Neural-network predictions (not first-principles results).

| Compound | Space group | Case | Method | Result |
|---|---|---|---|---|
| Ag3Bi2LaMg3O18Te3 | P222_1, no. 17 | 300 K | ML-DFT-r2SCAN | isotopically pure lattice thermal conductivity 1.3 W/(m K) |
| As2NaS4Tl | P1, no. 1 | 300 K | ML-DFT-r2SCAN | isotopically pure lattice thermal conductivity 0.4 W/(m K) |
| Ge2N4Si | Imma, no. 74 | - | ML-DFT-r2SCAN | mean lattice thermal conductivity with one isotope of each element at 300 K by the Boltzmann equation in r2SCAN 59 W/(m K) |
| CaCo2Mg3N4 | Cmmm, no. 65 | 300 K | ML-DFT-r2SCAN | isotopically pure lattice thermal conductivity 10 W/(m K) |
| Bi4Cl4Li4Nd2O9 | C2, no. 5 | 300 K | ML-DFT-r2SCAN | isotopically pure lattice thermal conductivity 1.6 W/(m K) |
| Bi2GdS3Te3Y | P3m1, no. 156 | - | ML-DFT-r2SCAN | mean lattice thermal conductivity with one isotope of each element at 300 K by the Boltzmann equation in r2SCAN 2.2 W/(m K) |
| Ba3Ge2MgO8 | P-1, no. 2 | 300 K | ML-DFT-r2SCAN | isotopically pure lattice thermal conductivity 1.4 W/(m K) |
| F4RbV | Cmmm, no. 65 | 300 K | ML-r2SCAN+U | isotopically pure lattice thermal conductivity 2.0 W/(m K) |
| MgO6Ta2 | Pc, no. 7 | 300 K | ML-DFT-r2SCAN | isotopically pure lattice thermal conductivity 5 W/(m K) |
| F4FeSn | Pmn2_1, no. 31 | 300 K | ML-r2SCAN+U | isotopically pure lattice thermal conductivity 1.5 W/(m K) |
| Nb2PS10Tl | Pc, no. 7 | temperature: 300 | ML-r2SCAN+rVV10 | mean lattice thermal conductivity with one isotope of each element at 300 K by the Boltzmann equation in r2SCAN 0.6 W/(m K) |
| ordered K0.5Na0.5MgH6Ir | P3m1, no. 156 | 300 K | ML-DFT-r2SCAN | isotopically pure lattice thermal conductivity 3 W/(m K) |
| CoO(OH) | Pnma | at 300 K | ML-r2SCAN+U | isotopically pure lattice thermal conductivity 56 W/(m K) |
| LiO2Sm | P2_1/c, no. 14 | 300 K | ML-DFT-r2SCAN | isotopically pure lattice thermal conductivity 3.1 W/(m K) |
| C14H10S5 | P-1, no. 2 | 300 K | ML-r2SCAN+rVV10 | isotopically pure lattice thermal conductivity 1.7 W/(m K) |
| Ti2Zn6Ni3O15 | Cm | at 300 K | ML-r2SCAN+U | isotopically pure lattice thermal conductivity 6 W/(m K) |